Estimated by a model fitted to DFT

* 4H-silicon carbide [#186], defect pair of a Ga dopant on a Si site and a K dopant on a C site: estimated HSE06 complex binding energy (Fermi energy at the valence band edge, positive if bound) 1.8 eV
* wurtzite zinc oxide [#186], migration of the He interstitial, q = +2: ML-estimated HSE06 migration barrier 1.13 eV
* baddeleyite (zirconia), defect pair of a Sn dopant on a Zr site and a Sr dopant on a Zr site: ML-HSE06 (remark: shallow levels aren't counted) E(+1/0) - E_VBM 0.41 eV
* C [Fd-3m], Cu on C's site next to Mg on C's site: ML-HSE06 complex binding energy ((Cu_{C}-Mg_{C})⁻² from Cu_{C}⁻¹ + Mg_{C}⁻¹, positive if bound) 4.7 eV
* α-tin monoxide [#129], defect pair of a Cu dopant on a Sn site and a Na dopant on a Sn site: estimated HSE06 complex binding energy ((Cu_{Sn}-Na_{Sn})⁻¹ from Cu_{Sn}⁰ + Na_{Sn}⁻¹, positive if bound) 0.19 eV
* α-quartz SiO2 [P3221], Ge on Si's site next to Lu on Si's site: ML-estimated HSE06 (remark: shallow levels aren't counted) E(+1/0) - E_VBM 0.78 eV
* calcium fluoride [#225], defect pair of a C dopant on a F site and the vanadium interstitial: ML-predicted HSE06 (remark: shallow levels aren't counted) E_CBM - E(0/−1) 2.14 eV
* HfZrO4 [Pc], Y on Zr's site next to interstitial Cr, an ordered alloy: ML-estimated HSE06 complex binding energy (Fermi energy at the conduction band edge, positive if bound) -0.08 eV
* cubic yttrium oxide [#206], defect pair of a Sn dopant on an Y site and the H interstitial: surrogate HSE06 complex binding energy ((Sn_{Y}-Hᵢ)⁻² from Sn_{Y}⁻¹ + Hᵢ⁻¹, positive if bound) 0 eV
* β-Ga2O3 [C2/m], F on O's site next to interstitial Be: surrogate HSE06 (remark: shallow levels aren't counted) E_CBM - E(+3/+1) 0.62 eV
* cubic boron arsenide [#216], defect pair of a Na dopant on a B site and an As vacancy defect: surrogate HSE06 complex binding energy (neutral pair from neutral constituents, positive if bound) 3.4 eV
* MgO [Fm-3m], N on O's site next to Re on Mg's site: ML-HSE06 complex binding energy (neutral pair from neutral constituents, positive if bound) 3.83 eV
* h-boron nitride, defect pair of a Hf dopant on a B site and a N-on-B antisite: estimated HSE06 complex binding energy ((Hf_{B}-N_{B})⁰ from Hf_{B}⁰ + N_{B}⁰, positive if bound) 1.93 eV
* B3 aluminum arsenide, defect pair of a Be dopant on an Al site and the Cl interstitial: ML-HSE06 complex binding energy (neutral pair from neutral constituents, positive if bound) 2.32 eV
* θ-alumina [#12], migration of the Se interstitial, q = +2: ML-r2SCAN migration barrier 0.65 eV
* CuAu-I ordered In₀.₅Ga₀.₅As [#115], defect pair of an Al dopant on an In site and a Ga-on-As antisite, ordered alloy phase: estimated HSE06 complex binding energy ((Al_{In}-Ga_{As})⁻¹ from Al_{In}⁰ + Ga_{As}⁻¹, positive if bound) 0.12 eV